Estimates, from a fitted model

# ML-estimated bandgap [eV]; ML-estimated heat of formation [eV atom⁻¹]; ML-estimated thermal conductivity k [W m⁻¹ K⁻¹]; ML-estimated incompressibility [GPa]; ML-estimated fusion temperature [kelvin]
PbSe0.98P0.02: 0.23 -0.49 1.7 52 1316
Ba2GdAlS5: 3.38 -2.2 1.0 51 1696
KAgS: 1.87 -0.79 1.1 32.6 1075
Ba2Ti0.83Zr0.17Si2O8: 4.64 -3.4 2.0 84 1814
InBi2O4Cl: 2.40 -1.5 2.1 75 1307
ErNi0.9408SbRh0.0192: 0.16 -0.9 3.4 98 1775
Ca3In1.06Co0.94O6: 2.57 -2.6 2.2 147 2023
Ga1.15Sb0.85Se0.3: 0.70 -0.31 9 57 1029
CGe0.6Si0.4: 2.64 -0.05 150 206 2107
V3Ag3IrCl6O26: 2.08 -0.58 1.2 25.4 491
BaB4O6.8S0.2: 5.74 -2.8 3.2 58 1137
Al0.9B0.1P: 2.33 -0.69 16 94 1965
Al0.9Ga0.1As0.81Sb0.19: 1.77 -0.50 12 70 1549
Ca2TaBiO6: 3.13 -2.8 1.4 121 1965
K4Eu3CdAg3As5: 0.78 -0.78 1.3 34.4 1152
Al0.08Ga1.92O3: 5.04 -2.3 8 186 1894
ZnP4 (P21/c): 1.07 -0.23 4.7 69 1082
Na3Ga3Si7Se20: 2.85 -0.76 0.9 28.4 958
Ba7Y6Al2O19: 5.31 -3.5 1.5 111 2061
Sr4Hf3Ag6SnS14: 1.92 -1.3 0.56 55 1367
Tl2Cd3Te4: 1.30 -0.40 0.50 24.4 962
Pr2Tc2O7: 1.24 -2.7 3.4 166 2067
K2TiAg2S4: 2.29 -1.1 0.8 27.5 1163
K4Ag3Bi9S17: 1.02 -0.53 0.63 40.6 1044
CuBiO2: 1.75 -1.0 2.1 80 1305
MoSe1.3Te0.7: 1.34 -0.60 15 46.1 1455
KSmSiSe4: 2.60 -1.4 1.0 24.5 1229
ONi(CN)4: 4.11 0.15 5.0 26.8 630
Ba2CrSbO6: 2.28 -2.6 3.4 141 2204
ZrCd2Br6: 3.13 -1.3 0.68 16.2 768
RbCaCl3: 7.86 -2.6 1.6 23.7 1032
Ag0.8105Li0.0705Ga5.544S7.575: 2.81 -0.9 2.1 49.8 1329